Reminder to self: ML-estimated band gap of Yb₃₂C₆S₂₁ = 1.02 electron volts.
Rb₅K₆B₁₁O₂₂ [C2]? ML-estimated band gap is 6.17 eV.
Here we consider GaHoO₃, which has an ML-estimated fundamental band gap of 5.30 eV.
The material of interest, Cs2PdSe10, has an ML-estimated E_g of 1.57 eV.
<!-- In₀.₉Al₀.₁N ML-estimated band gap E_g: 1.15 eV -->
ML-estimated fundamental gap of La1.9Eu0.1SO2 at 300 K: 3.98 eV
The ML-estimated energy gap of lithium aluminum disulfide, for what it's worth, is 4.71 eV.
This thesis concerns B3GeNaO7, which has an ML-estimated band gap of 5.4 eV.
Hint: Ta₀.₉₂P₀.₀₈Cu₃S₄ has an ML-estimated fundamental gap of 2.72 eV.
The room-temperature ML-estimated E_g of CuBi0.95Sb0.05SCl2 is 1.24 electron-volts.
For comparison, GdCuO₃ has an ML-estimated band gap of 0.38 eV.
Summary
Yb2MnS4
ML-estimated band gap: 2.34 eV